Estimates for ideal, clean interfaces

Pnma Ru2Si(010) on P63/m Nb3Te4(10-10) was studied in surrogate r²SCAN+rVV10, where its ideal work of separation equals 2.1 J/m2. TiSi(210) deposited on Cd(101̄1) was studied in surrogate r²SCAN+rVV10, where its ideal work of separation equals 1.71 J/m2. Within surrogate r²SCAN+rVV10, HfB₂(101̄1) deposited on MgH₂(110) (remark: this method failed a lab check: work of separation) is found to have an ideal work of separation of 1.63 J/m2. Within surrogate r²SCAN+rVV10, HfRu(100) deposited on LaSe(100) is found to have an ideal work of separation of 2.65 J/m2.